According to ML-r2SCAN+rVV10, CeKSSe [R3m] has a splitting between the lowest CB and the next like-spin CB of 0.0 eV.
According to ML-r2SCAN shifted to the HSE06 gap, C₆Cs₂IrLiN₆ [Fm3̄m] has a direct-transition absorption onset at α = 1 × 10⁴ cm⁻¹ of 7.2 eV.
According to ML-r2SCAN+rVV10 shifted to the HSE06 gap, ClCuP₄Se₃ [P2₁/c] has a νd of 9.
According to ML-r2SCAN+U, Ce₂Fe₃K₂Mo₆O₂₅ [P222] has a density ρ of 4.4 g/cm3.
At the ML-r2SCAN meta-GGA level, the (110) surface of La3SbO6 [P2/m] shows a direction-averaged surface stress (tensile positive) of 0.2 N/m.
At the ML-r2SCAN meta-GGA level, F₇HgV [P2₁/m] shows an ionic dielectric constant of 8.
According to ML-r2SCAN+rVV10, ordered ZnTe₀.₅S₀.₅ [P4̄m2] has an atomic volume of 24 Å³ per atom.
According to ML-r2SCAN meta-GGA, Re3TcC2 [P-3m1] has a transverse acoustic velocity of 3.9 km/s.
At the ML-r2SCAN meta-GGA level, Hf3ZrAs2P2 [P3m1] shows a lowest free-carrier plasma energy of 2.3 eV.
At the ML-r2SCAN meta-GGA level, F₁₃O₃Rb₄S₂SrV [P4̄] shows a predicted derivative of the smallest direct gap with respect to ln V of 0.0 eV.
According to ML-r2SCAN meta-GGA, Al₅CaPt₂ [Immm] has an energy of the lowest plasmon mode of 16 eV.
At the ML-r2SCAN+rVV10 shifted to the HSE06 gap level, CaCl₂I₂Rb₂ [I4/mmm] shows a νd of 31.
According to ML-r2SCAN meta-GGA, Bi₄O₁₂Ti₃ [Cc] has an elastic modulus of 128 GPa.
At the ML-r2SCAN meta-GGA level, Ge₃Ni₁₂Sb [P4/mmm] shows a cohesive energy with SOC of 4.5 eV per atom.
At the ML-r2SCAN+rVV10 level, Na(110) on top of ThO₂(110) shows an interface distance d_int of 2.5 Å.
At the ML-r2SCAN with HSE06's shift level, amorphous Hf35B29Te20Si16 oxide (remark: a learned potential made the glass; this method failed a lab check) shows a n at 633 nm of 1.85.
According to ML-r2SCAN meta-GGA, PdSi₉SnTi₂W₁₂ [P2₁/m] has an atomisation energy per atom of 6.5 eV per atom.
At the ML-r2SCAN+rVV10 level, a-Si₃₄.₆Al₈.₇O₅.₇N₅₁ (remark: a learned potential made the glass) shows an average cation coordination number of 4.0.
At the ML-r2SCAN+rVV10 level, a-Sc₃₈.₄B₈.₄O₁₉.₁N₃₄ (remark: a learned potential made the glass) shows a bond length (mean) of 2.08 Å.
According to ML-r2SCAN+U+rVV10, F₆GaSnV [P1] has a m*_DOS (electrons) of 11 m_e.
According to ML-r2SCAN meta-GGA, Ca₂FeH₆ [Fm3̄m] (T = 300 K) has a 4ph percentage of the scattering rate of heat-carrying modes of 10.
At the ML-r2SCAN meta-GGA level, Sr2NiGa3 [P63/mmc] shows a Debye velocity of 2.7 km/s.
At the ML-r2SCAN meta-GGA level, Sn2Ag3Ga [Pmm2] (remark: probably metallic, and in good metals electrons carry most of the heat) shows a minimum lattice thermal conductivity κ_min of 0.46 W/(m K).
At the ML-HSE06 hybrid DFT level, PbSe₂Sr₂Te [I4/mmm] shows an electronic polarizability of 31 Å³ per formula unit.